# Values estimated by a neural network for materials that may not exist (not calculations)

## O16 Tc1 Ti7 (C2/c)
ML-r2SCAN, quasi-harmonic to first order results
direction-averaged linear expansion coefficient α_L(300 K) computed with the r2SCAN functional: 6.4 ppm/K

## Cd1 F3 Li1 (R3c), (11-20) surface plane
ML-r2SCAN+U results
surface energy: 0.65 J/m^2

## C1 Mo6 Se2 (C2/m)
ML-r2SCAN meta-GGA results
shear modulus G: 63 GPa

## thorium (Th) (P63/mmc), dilute Se solute
ML-r2SCAN meta-GGA results
solution energy relative to the elemental solute: -1.52 eV

## amorphous Al51Mg32Si17 oxide
ML-HSE06 hybrid DFT results
remark: a learned potential made the glass
predicted band gap including tail states: 5.08 eV

## amorphous 42.9P2O5·41.3MgO·15.9Al2O3
ML-r2SCAN meta-GGA results
remark: a learned potential made the glass
low-frequency dielectric constant: 5.55

## DyCoMg2 (P-1)
ML-r2SCAN meta-GGA results
shear modulus G: 23.4 GPa

## ordered Ca0.5Sr0.5Ge (Pnma)
ML-r2SCAN meta-GGA results
Drude plasma frequency: 2.09 eV